Within ML-r²SCAN, MgP2 (space group P21/c, monoclinic) is found to have a low-frequency dielectric constant of 8.
Within ML-r²SCANh, Ba3CrO5 (space group I4/mcm, tetragonal) is found to have a low-frequency dielectric constant of 25.